Q: What does ML-HSE06 with spin-orbit coupling where it matters, averaged at 300 K give for TaHPo2 [R3m]?
A: The HSE06 mean hole effective mass mh* is 0.52 m0.

Q: What does ML-r2SCAN+rVV10 give for a Na(110) coating on FeSi-type RhSi(001) (remark: this method failed a lab check)?
A: The work of separation is 1.45 J m⁻².

Q: What does ML-r2SCAN meta-GGA give for Sr3LaZn6Rh2 [P4/nmm]?
A: The ωp is 3.13 eV.

Task: estimate the ML-r2SCAN+rVV10 with HSE06 band edges result for a Pt₃Sn(111) coating on rock salt-type LiCl(001).
Answer: n-type Schottky barrier height 4.60 eV